Estimates for ideal, clean interfaces

{"compound": "YZn(100) (Pm-3m)/BaMoO4(001) (I41/a)", "method": "ML-r²SCAN+rVV10", "remark": "this method failed a lab check: work of separation", "work of separation [J/m²]": 1.69}